Surrogate-model predictions

Within estimated HSE06, Zn substituting for Ga and the Se-on-P substitution on neighbouring sites in zinc-blende GaP is found to have a pair binding energy for a Fermi level at the valence band's top of 0.59 eV. Within ML-predicted r2SCAN, vacancy-assisted In on N sites (with V_N) in TiN (rock-salt) is found to have a migration barrier of 3.87 eV. A complex of Bi replacing a Ge atom and Te in place of one Ge atom in diamond-cubic Ge (Fd-3m) was studied in ML-HSE06 (remark: shallow levels aren't counted), where its +3/+1 ionization level above the VBM equals 0.24 eV. The Nb_Si-O_i pair in α-quartz SiO2 was studied in estimated HSE06, where its binding energy at E_F = the valence band's top equals -0.54 eV. Within surrogate HSE06, a nearest-neighbor pair of an extra, interstitial Si atom and a Ni_i interstitial in silicon is found to have a binding energy at E_F = the conduction band's bottom of 0.84 eV. One H atom in an interstitial position next to an extra Fe atom between lattice sites in A-type La2O3 was studied in estimated HSE06, where its energy released by the reaction Fe_i(+3) + H_i(+1) → Fe_i–H_i(+4) equals -0.27 eV. A pair made of nitrogen in an interstitial position and a vanadium substitutional in C (Fd-3m) was studied in estimated hybrid DFT (HSE06) (remark: shallow levels aren't counted), where its ε(+/2+) − Ev equals 0.23 eV. Within ML-predicted HSE06, Sc on Zn's site next to a vacancy of Se in zinc-blende ZnSe is found to have a pair binding energy (Sc_Zn(+1) + v_Se(+2) → Sc_Zn–v_Se(+3)) of -0.79 eV. Ga(Zr) diffusing via V(Zr) in rock-salt ZrN was studied in surrogate r2SCAN, where its migration barrier equals 3.69 eV. Within surrogate HSE06, the nearest-neighbour pair of the As-on-O substitution and Mg occupying one Zn site in wurtzite ZnO is found to have a E_B (neutral) of -0.11 eV. Within surrogate HSE06, Zr on interstitial sites [+2] in CaF2 (fluorite-type) is found to have a rate-limiting migration barrier of 2.41 eV. Within ML-estimated HSE06, the first-neighbour pair formed by an interstitial Be atom and the As_Si substitutional defect in SiGe, ordered as zinc blende (the real alloy is random) is found to have a binding energy of the neutral pair of 0.16 eV. Se on the O site paired with Ta substituting for Hf in HfO2 (Pca21) was studied in ML-predicted HSE06, where its charge-conserving binding energy for Se_O(0) + Ta_Hf(-2) → Se_O–Ta_Hf(-2) equals 1.04 eV. Within estimated HSE06, substitutional tin on the indium sublattice paired with an yttrium atom occupying an indium site in InGaZnO4 (P2/m) (an ordered alloy) is found to have a charge-conserving binding energy for Sn_In(+1) + Y_In(0) → Sn_In–Y_In(+1) of 0.04 eV. Within ML-HSE06, S in place of one N atom next to a vacant N site in sinoite (Si2N2O) (remark: shallow levels aren't counted) is found to have a location of ε(-1/-2) above the valence band edge of 5.78 eV. A complex of a Hf_Ge substitution and Nb on the Ge site in quartz-type GeO2 was studied in estimated HSE06, where its binding energy (positive if they attract) (between neutral defects) equals 0.27 eV.